Surrogate-model predictions

With surrogate HSE06, we obtain for Al on Sc's site next to Zn on Sc's site in cubic Sc2O3 (remark: shallow levels aren't counted) a location of ε(0/-1) above the valence band edge of 1.17 eV. Calculations on the Mg-on-La substitution in the first coordination shell of Y on the La sublattice in hexagonal La2O3 with ML-HSE06 (remark: shallow levels aren't counted) yield a ε(+1/-1) above the valence band maximum of 0.82 eV. Calculations on the Cr_i defect with an extra Be atom between lattice sites as its nearest neighbour in wurtzite GaN (P63mc) with surrogate HSE06 (remark: shallow levels aren't counted) yield a transition level above valence band (+2/+1) of 2.96 eV. Calculations on C at an interstitial site with one Ca atom in place of a host Ga atom as its nearest neighbour in zinc-blende GaAs with surrogate HSE06 (remark: shallow levels aren't counted) yield a 0/-1 thermodynamic level (from VBM) of 0.61 eV. With estimated HSE06, we obtain for the Ag-on-Si substitution adjacent to one Cd atom in place of a host Si atom in α-quartz SiO2 (remark: shallow levels aren't counted) a (-3/-4) level measured from the valence band maximum of 4.19 eV. Calculations on the Nb_Mo substitutional defect directly beside substitutional Mg on the Mo site in bulk 2H-MoS2 with ML-estimated HSE06 (remark: shallow levels aren't counted) yield a 0/-1 level relative to the VBM of 0.12 eV. With estimated HSE06, we obtain for Mo substituting for Hf adjacent to Ti substituting for Hf in monoclinic HfO2 (remark: shallow levels aren't counted) a -1/-2 ionization level above the VBM of 4.77 eV. With ML-estimated HSE06, we obtain for the 1NN complex of a single O vacancy with the Re-on-Ga substitution in InGaZnO4 (P2/m) (an ordered alloy) (remark: shallow levels aren't counted) a transition level above valence band (+6/+5) of 0.82 eV. Calculations on a Mn interstitial beside a Cr interstitial in m-ZrO2 with surrogate HSE06 (remark: shallow levels aren't counted) yield a thermodynamic charge transition level (+4/+3) from the valence band of 2.11 eV. With ML-HSE06, we obtain for an interstitial Cl atom and substitutional Sn on the C site side by side in C (Fd-3m) (remark: shallow levels aren't counted) a +1/0 thermodynamic level (from VBM) of 2.88 eV. Calculations on an interstitial nickel atom neighboring an interstitial vanadium atom in zincblende ZnS (F4̄3m) with ML-HSE (remark: shallow levels aren't counted) yield a (-/0) CTL above the VBM of 3.18 eV. Calculations on a Cu interstitial beside a Hf atom occupying a Zn site in zinc-blende ZnSe with estimated HSE06 (remark: shallow levels aren't counted) yield a thermodynamic +3/+1 level above the valence band of 1.37 eV. Calculations on F at a site normally held by O and a single Fe atom replacing Zn on neighbouring sites in wurtzite ZnO with estimated HSE06 (remark: shallow levels aren't counted) yield a +2/+1 thermodynamic level (from VBM) of 1.02 eV. Calculations on a vacancy left by a missing Si atom with Al substituting for Si as its nearest neighbour in hafnon (HfSiO4) with surrogate HSE06 (remark: shallow levels aren't counted) yield a 0/-1 level, VBM-referenced of 1.22 eV. Calculations on a nearest-neighbor pair of a S_N substitution and fluorine substituting for nitrogen in BN (F-43m) with estimated HSE06 (remark: shallow levels aren't counted) yield a E(+1/0) − E_VBM of 4.79 eV. With ML-HSE06, we obtain for the V_Be-Li_i pair in bromellite (BeO) (remark: shallow levels aren't counted) a transition level above valence band (+1/0) of 0.92 eV.